Predictions of a model fitted to DFT for possibly hypothetical materials

When LiBaPuTe3 (Pm, #6) is calculated with ML-DFT-r2SCAN, the electronic part of the relative permittivity at the r²SCAN level is 7.00.

We ran ML-PBE0 on calcium metasilicate (CaSiO3) (C2/c, #15) and found that its high-frequency dielectric constant is 2.57.

We ran ML-DFT-HSE06 on C30H24N10O2 (P-1, #2) and found that its high-frequency dielectric constant is 3.07.

When CaCoB14 (Imma) is calculated with ML-DFT-r2SCAN, the high-frequency dielectric constant is 12.5.

When Hf3Nb4Zn2W2O24 (P63mc) is calculated with ML-r2SCANh, the high-frequency dielectric constant is 4.13.

We ran ML-r2SCANh on ZnSc2O4 (C2/m, #12) and found that its high-frequency dielectric constant is 3.92.

When K2Na(NH2)3 (P42/m) is calculated with ML-DFT-HSE06, the high-frequency dielectric constant is 2.46.

When SrAl4SnO2(BO3)4 (P-1, #2) is calculated with ML-DFT-r2SCAN, the high-frequency dielectric constant is 2.61.

We ran ML-DFT-r2SCAN on Sr3MgCd2S6 (C2, #5) and found that its electronic part of the relative permittivity at the r²SCAN level is 5.10.

We ran ML-r2SCAN and r2SCAN+rVV10 on Cs5Te3 (I4/m, #87) and found that its high-frequency dielectric constant is 4.18.

We ran ML-DFT-r2SCAN on Bi2SeO6 (P6_3mc, #186) and found that its high-frequency dielectric constant is 5.72.

We ran ML-DFT-r2SCAN on Cs2S2O3·H2O (C2/m, #12) and found that its high-frequency dielectric constant is 2.64.

When RbTi2Cl6 (C2/m, #12) is calculated with ML-DFT-HSE06, the high-frequency dielectric constant is 3.61.

We ran ML-HSE06, on the structure from r2SCAN on Al4Si3O12 (Cmcm, #63) and found that its high-frequency dielectric constant is 2.66.

We ran ML-DFT-r2SCAN on Zr2Co2SnTe (I-42d, #122) and found that its electronic part of the relative permittivity at the r²SCAN level is 18.1.

We ran ML-DFT-r2SCAN on C18H20O (P-1, #2) and found that its electronic part of the relative permittivity at the r²SCAN level is 2.84.

When CaSrBe2O2Se2 (P3m1) is calculated with ML-DFT-HSE06, the high-frequency dielectric constant is 4.23.

We ran ML-DFT-r2SCAN on BeGa2C2 (Pmmn, #59) and found that its high-frequency dielectric constant is 8.6.

When Mn3V3Te4Se4N12O12 (P-1, #2) is calculated with ML-HSE06, on the structure from r2SCAN+U, the high-frequency dielectric constant is 4.76.

When SrTe2F10 (C2/c, #15) is calculated with ML-DFT-r2SCAN, the electronic part of the relative permittivity at the r²SCAN level is 2.50.

When BaSrYWO6 (P2) is calculated with ML-PBEsol+U, the high-frequency dielectric constant is 5.02.

We ran ML-DFT-HSE06 on Ba5HgTa24O66 (P321) and found that its high-frequency dielectric constant is 4.25.

When CsBr2F7 (P2_1/c, #14) is calculated with ML-DFT-HSE06, the high-frequency dielectric constant is 2.40.

We ran ML-DFT-r2SCAN on (NH4)3Pb3BiTe4F4 (P1) and found that its high-frequency dielectric constant is 6.66.